Within ML-DFT-HSE06, a substitutional magnesium impurity at the praseodymium site in monoclinic Pr<sub>2</sub>(HPO<sub>3</sub>)<sub>3</sub>·H<sub>2</sub>O (P2<sub>1</sub>/c) (remark: further charges may be stable; 4f levels left out) is found to have an acceptor level (0/-) above E<sub>v</sub> of 0.86 eV.
triclinic FeRbO<sub>3</sub>Cl (P-1) was studied in ML-r2SCAN+rVV10, where its K<sub>0</sub> equals 20.5 GPa.
Fe at infinite dilution in fcc Ni was studied in ML-DFT-r2SCAN, where its solution energy referenced to the solute's elemental chemical potential equals -0.20 eV.
Within an ML model of the study of a defect (r2SCAN, against HSE06's band edges, with one trapped carrier's self-interaction removed), an interstitial aluminum atom in trigonal Sn<sub>2</sub>ThO<sub>6</sub> (P-31m) (remark: further charges may be stable) is found to have a defect formation energy for a midgap Fermi level, minimized over the allowed atomic chemical potentials of -0.22 eV.
Al<sub>0.65</sub>W<sub>0.29</sub>Ge<sub>0.06</sub>O<sub>1.965</sub> glass was studied in ML-DFT-r2SCAN (remark: a learned potential made the glass), where its low-frequency dielectric constant equals 8.6.
La<sub>0.37</sub>Pb<sub>0.28</sub>Si<sub>0.27</sub>Zr<sub>0.08</sub>O<sub>1.535</sub> glass was studied in ML-DFT-r2SCAN (remark: a learned potential made the glass), where its low-frequency dielectric constant equals 18.2.
orthorhombic CeRa<sub>2</sub>O<sub>4</sub> (Pbam) was studied in ML-DFT-r2SCAN, where its average electron effective mass equals 32 m₀.
The (010) facet of orthorhombic GaZrSb (Cmcm) was studied in ML-DFT-r2SCAN, where its r²SCAN adsorption energy of H equals 0.02 eV.
BaYPt2P2 (P-3m1) was studied in ML-DFT-r2SCAN, where its modulus of rigidity equals 47.1 GPa.
Within ML-r2SCAN+rVV10, ZrSrO<sub>x</sub>N<sub>y</sub> glass (Zr:Sr = 59:41, O:N = 50:50) (remark: a learned potential made the glass) is found to have a material density of 4.90 g/cm^3.
tetragonal Zr<sub>3</sub>Te(110)/orthorhombic Cu<sub>2</sub>SnTe<sub>3</sub>(010) was studied in ML-r2SCAN+rVV10 (remark: this method failed a lab check), where its ideal work of separation (W<sub>sep</sub>) equals 2.82 J/m2.
Within ML-r2SCAN+rVV10 with HSE06 band edges, a chlorine interstitial in monoclinic C<sub>7</sub>H<sub>6</sub>AuCl<sub>3</sub>N<sub>2</sub> (Cc) (remark: further charges may be stable) is found to have an acceptor level (0/-) above E<sub>v</sub> of 1.89 eV.